Neural-network predictions for materials that may not exist

ML-r2SCAN run on amorphous Ba44Nb32Si24 oxide (remark: a learned potential made the glass) finished: static k value = 13.0
ML-r2SCAN run on amorphous Si43S25Se32 (remark: a learned potential made the glass) finished: static k value = 6.41
ML-r2SCAN run on non-crystalline As8Ge12Se58Te22 (remark: a learned potential made the glass) finished: static k value = 13.1
ML-r2SCAN run on non-crystalline SiO2-HfO2-Ta2O5 (39.1 mol% HfO2 and 18.3 mol% Ta2O5, balance SiO2) (remark: a learned potential made the glass) finished: static k value = 10.7